* glassy Ge–As–Te–Se (24 at.% Ge, 33 at.% As, 30 at.% Te and 13 at.% Se): ML-r²SCAN+rVV10 (remark: a learned potential made the glass) elastic modulus 23.9 GPa
* glassy P–C–N (42 at.% P, 52 at.% C and 6 at.% N, mass density 2.400 g cm⁻³): ML-r²SCAN+rVV10 (remark: a learned potential made the glass) elastic modulus 191 GPa
* glassy BaSiMgOx (Ba:Si:Mg = 47:32:21): ML-r²SCAN+rVV10 (remark: a learned potential made the glass) elastic modulus 57 GPa
* glassy Sn–Te–S (46 at.% Sn, 10 at.% Te and 44 at.% S): ML-r²SCAN+rVV10 (remark: a learned potential made the glass) elastic modulus 27.0 GPa
* glassy In-Ga-Zn-O (cation ratio In:Ga:Zn = 50:27:23): ML-r²SCAN+rVV10 (remark: a learned potential made the glass) elastic modulus 106 GPa
* glassy Zr-Al-O-N (cation ratio Zr:Al = 85:15, N/(N+O) = 0.3): ML-r²SCAN+rVV10 (remark: a learned potential made the glass) elastic modulus 150 GPa
* amorphous Al29B27Si23W21 oxide: ML-r²SCAN+rVV10 (remark: a learned potential made the glass) elastic modulus 49.3 GPa
* melt-quenched amorphous W–Fe–Ta (85 at.% W, 11 at.% Fe and 4 at.% Ta): ML-DFT-r2SCAN (remark: a learned potential made the glass; the modulus is about 15% above a fully relaxed glass's) elastic modulus 216 GPa
* glassy Sb–Te–S (27 at.% Sb, 64 at.% Te and 9 at.% S): ML-r²SCAN+rVV10 (remark: a learned potential made the glass) elastic modulus 20.7 GPa
* glassy PbBaBiOx (Pb:Ba:Bi = 44:32:24): ML-r²SCAN+rVV10 (remark: a learned potential made the glass) elastic modulus 30.2 GPa
* glassy TiZnBaTaOx (Ti:Zn:Ba:Ta = 39:30:19:12): ML-r²SCAN+rVV10 (remark: a learned potential made the glass) elastic modulus 83 GPa
* glassy As–Sb–Se (23 at.% As, 36 at.% Sb and 41 at.% Se): ML-r²SCAN+rVV10 (remark: a learned potential made the glass) elastic modulus 21.8 GPa
* glassy Si-Ca-Al-O-N (cation ratio Si:Ca:Al = 72:23:5, N/(N+O) = 0.23): ML-r²SCAN+rVV10 (remark: a learned potential made the glass) elastic modulus 96 GPa
* melt-quenched amorphous Fe–Co–Ta–B (48 at.% Fe, 25 at.% Co, 9 at.% Ta and 18 at.% B): ML-DFT-r2SCAN (remark: a learned potential made the glass; the modulus is about 15% above a fully relaxed glass's) elastic modulus 175 GPa
* glassy Zn-Sn-O-N (cation ratio Zn:Sn = 94:6, N/(N+O) = 0.37): ML-r²SCAN+rVV10 (remark: a learned potential made the glass) elastic modulus 95 GPa
* amorphous Si52Sn48 oxide: ML-r²SCAN+rVV10 (remark: a learned potential made the glass) elastic modulus 77 GPa